Estimates for ideal, clean interfaces

We ran ML-r2SCAN+rVV10 on Zr5Al3C (10-10) on a ZrGe2 (021) substrate and found that its work of separation is 2.86 J/m².
When Lu (0001) on a SnSe (100) [Pnma] substrate is calculated with ML-r2SCAN+rVV10 (remark: this method failed a lab check: work of separation), the work of separation is 2.01 J/m².
We ran ML-r2SCAN+rVV10 on F-43m ScNiBi(110) on R-3 ScCl3(0001) and found that its work of separation is 0.31 J/m².
We ran ML-r2SCAN+rVV10 on TbAs (100) on a NiGe (011) substrate and found that its work of separation is 1.33 J/m².
When TaN (10-10) [P-6m2] on a hexagonal CdSe (0001)A substrate is calculated with ML-r2SCAN+rVV10 (remark: this method failed a lab check: work of separation), the work of separation is 0.46 J/m².
We ran ML-r2SCAN+rVV10 on Fm-3m VN(100) on P4/mmm NbIr(101) and found that its work of separation is 3.29 J/m².
We ran ML-r2SCAN+rVV10 on the Fe (110)/Mo-terminated MoB2 (0001) (rhombohedral MoB2 type) interface (remark: this method has passed no lab check, and failed one on pairs that react) and found that its work of separation is 5.14 J/m².
When Co2FeAl (110) on a Pd2Ge (10-10) substrate is calculated with ML-r2SCAN+rVV10, the work of separation is 3.41 J/m².